Surrogate-model predictions

Calculations on P6/mmm LaGa2(10-11) on P-6m2 NbN(10-10) with surrogate r²SCAN+rVV10 yield a work per unit area to separate the interface into two free surfaces of 2.1 J/m2.

Calculations on a film of RuSb₂(101) on Sr₄As₂O(001) with surrogate r²SCAN+rVV10 yield a work per unit area to separate the interface into two free surfaces of 1.3 J/m2.

With surrogate r²SCAN+rVV10, we obtain for a film of Pt₂Si(112) on Ga₂Se₃(010) (remark: this method failed a lab check: work of separation) a work per unit area to separate the interface into two free surfaces of 1.3 J/m2.

Calculations on Pm-3m AuZn(111) on Fd-3m ZnAl2O4(111) with surrogate r²SCAN+rVV10 (remark: this method failed a lab check: work of separation) yield a work per unit area to separate the interface into two free surfaces of 2.7 J/m2.

Calculations on Fm-3m Pt(110) on I41/a SrZnF4(101) with surrogate r²SCAN+rVV10 (remark: this method failed a lab check: work of separation) yield a work per unit area to separate the interface into two free surfaces of 0.9 J/m2.

Calculations on a film of TaC(100) on LaYO₃(001) with surrogate r²SCAN+rVV10 (remark: this method failed a lab check: work of separation) yield a work per unit area to separate the interface into two free surfaces of 1.5 J/m2.

With surrogate r²SCAN+rVV10, we obtain for Pnma Sr2Ge(100) on P-31m Li2ZrF6(10-11) a work per unit area to separate the interface into two free surfaces of 0.4 J/m2.

With surrogate r²SCAN+rVV10, we obtain for a film of Bi₄Se₃(0001) on VB₂(101̄1) a work per unit area to separate the interface into two free surfaces of 0.8 J/m2.

Calculations on a film of MoSi₂(101) on Tl(101̄1) with surrogate r²SCAN+rVV10 yield a work per unit area to separate the interface into two free surfaces of 1.4 J/m2.

With surrogate r²SCAN+rVV10, we obtain for a film of FeSn(0001) on Ta₅N₆(0001) a work per unit area to separate the interface into two free surfaces of 2.7 J/m2.

Calculations on a film of Be(0001) on ZrPtGe(100) with surrogate r²SCAN+rVV10 yield a work per unit area to separate the interface into two free surfaces of 3.5 J/m2.

With surrogate r²SCAN+rVV10, we obtain for a film of FePt(001) on Sr₂TiO₄(001) (remark: this method failed a lab check: work of separation) a work per unit area to separate the interface into two free surfaces of 0.7 J/m2.

With surrogate r²SCAN+rVV10, we obtain for a film of Ba₂CaWO₆(112) on CsBr(110) a work per unit area to separate the interface into two free surfaces of 0.7 J/m2.

Calculations on a film of VTc(110) on Al(111) with surrogate r²SCAN+rVV10 yield a work per unit area to separate the interface into two free surfaces of 4.4 J/m2.

Calculations on a film of Cu(110) on CuS₂(110) with surrogate r²SCAN+rVV10 yield a work per unit area to separate the interface into two free surfaces of 2.1 J/m2.

With surrogate r²SCAN+rVV10, we obtain for a film of V₃B₂(110) on Ta(110) a work per unit area to separate the interface into two free surfaces of 6.2 J/m2.

Calculations on CuPd(110)/C49-type HfSi₂(101) with surrogate r²SCAN+rVV10 (remark: this method has passed no lab check, and failed one on pairs that react) yield a reversible work per unit area to separate the interface into two free surfaces of 3.4 J/m2.

With surrogate r²SCAN+rVV10, we obtain for Cmcm ZrSi2(021) on Im-3m Ta(100) a work per unit area to separate the interface into two free surfaces of 4.1 J/m2.

With surrogate r²SCAN+rVV10, we obtain for a film of Y₂BiO₂(103) on hexagonal BN(0001) (remark: this method failed a lab check: work of separation) a work per unit area to separate the interface into two free surfaces of 0.3 J/m2.

With surrogate r²SCAN+rVV10, we obtain for a film of HoMg(100) on GaP(100) (remark: this method failed a lab check: work of separation) a work per unit area to separate the interface into two free surfaces of 3.5 J/m2.

With surrogate r²SCAN+rVV10, we obtain for a film of Cu₃Al(021) on Ti₃AlC(100) a work per unit area to separate the interface into two free surfaces of 3 J/m2.

Calculations on Pm-3m CuAu3(100) on P21/c Ca3WO6(10-1) with surrogate r²SCAN+rVV10 (remark: this method failed a lab check: work of separation) yield a work per unit area to separate the interface into two free surfaces of 1.2 J/m2.

With surrogate r²SCAN+rVV10, we obtain for a film of YZn(100) on Ti₅Al₂C₃(0001) a work per unit area to separate the interface into two free surfaces of 3.4 J/m2.

With surrogate r²SCAN+rVV10, we obtain for a film of LaBi(100) on TaN(112̄0) (P6̄2m) a work per unit area to separate the interface into two free surfaces of 1.4 J/m2.